{"formula": "KY(TeO3)Cl2", "sg": "P-1", "case": "(011) surface, from the bulk band edges", "xc": "ML-r²SCAN", "ionization potential [eV]": 7.14}